Estimates, from a fitted model

For each compound: ML-estimated formation energy [eV atom⁻¹]; ML-estimated volume per atom [Å³ per atom]
Sr3Pu3Nb4O19, -3.28, 13.63